ML-r²SCAN gives Ca3Rh7Ag2 in R-3m a plasma frequency of 3.5 eV.
ML-r²SCAN gives Li2Hf2GePt in Cm, No. 8 a plasma energy in r2SCAN of 2.5 eV.
ML-r2SCAN+U gives FeMn2CaBa3O10 in I4mm, No. 107 a plasma frequency of 1.7 eV.
ML-r²SCAN gives Zn2ZrSr3 in P4/mmm, No. 123 a plasma frequency of 2.9 eV.
ML-r²SCAN predicts that ZnTiGe2 in F-43m, No. 216 has a plasma frequency of 4.1 eV.
ML-r²SCAN gives Sn3AuBa3 in C2/m, No. 12 a plasma frequency of 1.8 eV.
ML-r²SCAN gives Ru4ZnCu15 in Cmm2, No. 35 a plasma frequency of 3.7 eV.
ML-r²SCAN predicts that Zn8NbHf3 in R3m, No. 160 has a plasma frequency of 2.9 eV.
ML-r²SCAN gives Rh2GeSi in P2_1/m, No. 11 a plasma frequency of 4.0 eV.
ML-r²SCAN predicts that Al5Fe18Ge5Rh12 in Fm-3m, No. 225 has a plasma frequency of 3.5 eV.
ML-r²SCAN gives Pd2Ga5AlCa in P-6, No. 174 a plasma frequency of 4.8 eV.
ML-r²SCAN predicts that Sr3Cu8Pd7 in R-3 has a plasma energy in r2SCAN of 3.4 eV.
ML-r²SCAN predicts that IrNb5Ta2 in I4/mmm, No. 139 has a plasma frequency of 5.9 eV.
ML-r²SCAN predicts that Be2Fe6B in P-3m1, No. 164 has a plasma frequency of 4.3 eV.
ML-r²SCAN gives AlCr4Ir7Rh4 in I4/mmm a plasma frequency of 4.3 eV.
ML-r²SCAN predicts that HfPt5Sn in P4/mmm has a plasma frequency of 2.7 eV.
ML-r²SCAN predicts that LaCa2Ba in P4/mmm, No. 123 has a plasma frequency of 1.9 eV.
ML-r²SCAN predicts that VCrSb in Pmma has a plasma frequency of 2.2 eV.
ML-r²SCAN gives Y3Rh7Pd2 in R-3m a plasma frequency of 3.4 eV.
ML-r²SCAN gives PbHgNa2 in Cmcm, No. 63 a plasma frequency of 2.4 eV.
ML-r²SCAN gives Ac5GeTe4 in I4/m, No. 87 a plasma frequency of 3.8 eV.
ML-r²SCAN predicts that GaHfPd2 in Pmmn, No. 59 has a plasma frequency of 4.0 eV.
ML-r²SCAN gives In2PtBa3 in P2/m, No. 10 a plasma frequency of 2.7 eV.
ML-r²SCAN predicts that Bi3PtY2 in Cm, No. 8 has a plasma frequency of 3.2 eV.
ML-r²SCAN predicts that Ba10Ta2Al2FePd9 in P1 has a plasma frequency of 1.4 eV.
ML-r²SCAN predicts that FeRh6Pd in P4/mmm has a plasma frequency of 5.0 eV.
ML-r2SCAN+U gives NiSnBi2Sb2Rh2O16 in C2/m, No. 12 a plasma frequency of 0.7 eV.
ML-r²SCAN predicts that Rh3Fe17CdMg3Hf12 in R3m, No. 160 has a plasma frequency of 2.1 eV.
ML-r2SCAN+U gives Mo2W3Y3O20 in P-43m, No. 215 a plasma frequency of 0.3 eV.
ML-r²SCAN predicts that Ca2NaFr3F9 in P-3m1, No. 164 has a plasma frequency of 0.4 eV.
ML-r²SCAN predicts that Be2CuCo in P4/mmm, No. 123 has a plasma frequency of 5.5 eV.
ML-r²SCAN gives Pd2CaSb in Pmmn, No. 59 a plasma frequency of 3.9 eV.